Rough figures, taken from calculations and perturbed at random.

For reference, the approximate HSE association energy for (Bi$_\text{Ge}$-Si$_\text{Ge}$)[+1] from Bi$_\text{Ge}$[+1] + Si$_\text{Ge}$[0] (positive if bound) for a Bi substitutional complexed with a Si substitutional (Bi$_\text{Ge}$–Si$_\text{Ge}$) in diamond-cubic Ge is about 0.02 eV.
Result for Ge at the Ga position complexed with S at the N position (Ge$_\text{Ga}$–S$_\text{N}$) in wurtzite GaN (remark: at or just beyond a band edge in HSE06), approximate r²SCAN level, (+2/0) charge transition level above the VBM: 2.94 eV.
We report the approximate PBE0 (+1/0) charge transition level above the VBM for a Si-on-Hf antisite defect complexed with a vacancy on the Hf sublattice (Si$_\text{Hf}$–V$_\text{Hf}$) in zircon-type HfSiO$_4$ (remark: the host may rearrange around Si_Hf–v_Hf(+1)) as 1.21 eV.
For the metastable (+1/0) charge transition level below the CBM of Ca on Zr's site next to Cl on O's site in monoclinic ZrO2 (P21/c) (remark: the host may rearrange around Ca_Zr–Cl_O(+1)), approximate HSE yields about 3.7 eV.
Estimated conduction band lineup (BN measured from WSTe) for a bilayer with BN on top of WSTe (approximate r2SCAN+rVV10 with HSE06 band edges): 2.42 eV.
The approximate r²SCAN number for the highest transition state energy for dopant hopping of P migration by the vacancy mechanism in InGaAs2 (P-4m2, ordered zinc-blende, on As's site, paired with a vacancy of As, charge +1) is 2.77 eV.
Method: approximate r²SCAN; property: partition energy E$_{part}$ (in In$_{0.5}$Ga$_{0.5}$P − in GaAs); structure: bismuth substituted for arsenic or phosphorus at the interface between In$_{0.5}$Ga$_{0.5}$P and the GaAs(001) substrate (1.56 x 10^14 cm^-2); value: about 0.2 eV.
The approximate r2SCAN+rVV10 with HSE06 band edges number for the conduction band lineup (BiOCl measured from WSTe) of a bilayer with BiOCl on top of WSTe (remark: unreliable, as it has next to no gap) is about -1.9 eV.
Within the approximate HSE approximation, the migration energy along [0 0 1] for Pd diffusing interstitially in zircon-type HfSiO$_4$ (I4$_1$/amd, doubly positive) takes the value 1.56 eV.
According to approximate r²SCAN, the migration barrier ΔE$_m$ in all three dimensions (upper limit) for Na diffusing interstitially in zircon-type ZrSiO$_4$ (I4$_1$/amd, singly positive) equals about 2.67 eV.
With exchange and correlation described by approximate r²SCAN, the association energy for (C$_\text{O}$-S$_\text{O}$)[-2] from C$_\text{O}$[-2] + S$_\text{O}$[0] (positive if bound) for C at the O position complexed with S at the O position (C$_\text{O}$–S$_\text{O}$) in monoclinic HfO$_2$ (remark: a level of C_O–S_O may be missing) is 0.33 eV.
